Surrogate-model predictions

Formula & Space group & Case & Functional & Remark & Result \\
\hline
monoclinic HfO2 & P21/c & Nb replacing a Hf atom beside In substituting for Hf & estimated HSE06 & - & pair binding energy for a Fermi level at mid-gap 0.34 eV \\
Y2O3 & Ia-3 & +3 state of interstitially diffusing Co, bixbyite & ML-estimated HSE06 & - & migration barrier 1.57 eV \\
wurtzite GaN & - & nearest-neighbor pair of a F atom at an interstitial site and a N_Ga substitution & ML-HSE06 & - & binding energy, neutral complex from neutral partners 2.9 eV \\
HfZrO4 & Pc & nearest-neighbor pair of a Be_i interstitial and Sr at a Hf site, an ordered alloy & ML-estimated HSE06 & shallow levels aren't counted & E(0/-2) − E_VBM 4.65 eV \\
alpha-Al2O3 & R-3c & substitutional Be on the Al sublattice next to a Cu_i interstitial & ML-predicted HSE06 & shallow levels aren't counted & ε(0/-2) − E_V 7.64 eV \\
zinc-blende BN & - & F_N-Sc_B pair & estimated HSE06 & shallow levels aren't counted & (-1/-2) level measured from the valence band maximum 5.18 eV \\
cassiterite (SnO2) & - & Al_Sn-Se_O pair & ML-HSE06 & shallow levels aren't counted & +3/+1 thermodynamic level below the CBM 1.67 eV \\
zinc-blende GaAs & F-43m & interstitial Cr next to interstitial Na & ML-HSE06 & - & binding energy (positive if they attract) (between neutral defects) 0.26 eV \\
diamond (C) & - & 1NN complex of the N-on-C substitution with O substituting for C & ML-predicted HSE06 & shallow levels aren't counted & ε(+1/0) − E_V 2.21 eV \\
CdTe & - & diffusing Ti interstitials with charge +3, zinc-blende & surrogate HSE06 & - & migration barrier 1.24 eV \\
diamond cubic Si & - & C on Si's site next to interstitial Co & ML-predicted HSE06 & - & binding energy in the neutral charge state 0.08 eV \\
α-BeO & - & tellurium replacing an oxygen atom paired with zinc on the beryllium site & ML-HSE06 & shallow levels aren't counted & energy of the +2/+1 transition below the conduction band bottom 7.92 eV \\